Surrogate-model predictions

Q: What does ML-predicted r2SCAN+rVV10 give for Pm-3m MgPd(111) on Fm-3m LaTe(100)?
A: The work of separation is 1.7 J/m2.

Task: estimate the ML-predicted r2SCAN+rVV10 result for TiN(001) on B-ended W2B(001) (CuAl2 structure) (remark: this method has passed no lab check, and failed one on pairs that react).
Answer: work of separation 2.2 J/m2

Task: estimate the ML-predicted r2SCAN+rVV10 result for Fm-3m Cu(110) on Cmcm Pd3S(001).
Answer: work of separation 2.9 J/m2

Task: estimate the ML-predicted r2SCAN+rVV10 result for PtSi (011) covered by Er (10-10).
Answer: work of separation 3.9 J/m2

Q: What does ML-predicted r2SCAN+rVV10 give for V2AlC (0001) covered by PdHg (101)?
A: The work of separation is 3.9 J/m2.

Q: What does ML-predicted r2SCAN+rVV10 give for ScAs (100) covered by PtCoO2 (0001)?
A: The work of separation is 4.1 J/m2.

Task: estimate the ML-predicted r2SCAN+rVV10 result for Fm-3m Co(100) on Cmce Ba2PdF6(100) (remark: this method failed a lab check: work of separation).
Answer: work of separation 0.7 J/m2

Task: estimate the ML-predicted r2SCAN+rVV10 result for the N-terminated TaN (0001) (tungsten carbide structure)–Ca (111) interface (remark: this method has passed no lab check, and failed one on pairs that react).
Answer: work of separation 4.5 J/m2

Task: estimate the ML-predicted r2SCAN+rVV10 result for Pmn21 Cu2CdSiS4(110) on 4H SiC(10-10).
Answer: work of separation 1.9 J/m2

Q: What does ML-predicted r2SCAN+rVV10 give for Li (100) covered by Co2MnSi (111)?
A: The work of separation is 2.6 J/m2.

Task: estimate the ML-predicted r2SCAN+rVV10 result for Te2SO7 (010) covered by Be (10-10) (remark: this method failed a lab check: work of separation).
Answer: work of separation 0.7 J/m2

Task: estimate the ML-predicted r2SCAN+rVV10 result for Nb3Ge (111) covered by VTc (111).
Answer: work of separation 5.8 J/m2

Task: estimate the ML-predicted r2SCAN+rVV10 result for the TiO2-terminated SrTiO3 (001) (cubic perovskite structure)–Rh (001) interface (remark: this method failed a lab check: a work of adhesion's change between two substrates).
Answer: work of separation 1.7 J/m2

Task: estimate the ML-predicted r2SCAN+rVV10 result for BaMg2P2 (0001) covered by AuSn (10-10) (remark: this method failed a lab check: work of separation).
Answer: work of separation 0.9 J/m2

Task: estimate the ML-predicted r2SCAN+rVV10 result for TiB2 (10-12) covered by ScSi (010).
Answer: work of separation 2.6 J/m2

Q: What does ML-predicted r2SCAN+rVV10 give for Fm-3m KH(110) on Fm-3m Mg2Ge(110)?
A: The work of separation is 0.8 J/m2.

Q: What does ML-predicted r2SCAN+rVV10 give for R-3m Sb2Te3(0001) on Fm-3m SrCl2(111)?
A: The work of separation is 0.2 J/m2.

Q: What does ML-predicted r2SCAN+rVV10 give for Pm-3m TiRu(100) on P63mc CdS(10-10) (remark: this method failed a lab check: work of separation)?
A: The work of separation is 2 J/m2.

Q: What does ML-predicted r2SCAN+rVV10 give for RbLaS2 (10-14) covered by rock-salt NbN (100) (remark: this method failed a lab check: work of separation)?
A: The work of separation is 0.8 J/m2.

Q: What does ML-predicted r2SCAN+rVV10 give for trigonal GeO2 (10-11) covered by t-HfO2 (100)?
A: The work of separation is 2.4 J/m2.

Task: estimate the ML-predicted r2SCAN+rVV10 result for Ge4As2Te7 (0001) covered by Pt (111) (remark: this method failed a lab check: work of separation).
Answer: work of separation 1.7 J/m2

Task: estimate the ML-predicted r2SCAN+rVV10 result for PbTe (100) covered by Te2SO7 (010).
Answer: work of separation 0.2 J/m2

Q: What does ML-predicted r2SCAN+rVV10 give for Pm-3m NdCd(110) on P21/c SrNb2O6(010) (remark: this method failed a lab check: work of separation)?
A: The work of separation is 1.6 J/m2.

Q: What does ML-predicted r2SCAN+rVV10 give for IrSi (010) covered by LaCu2 (10-11)?
A: The work of separation is 3.1 J/m2.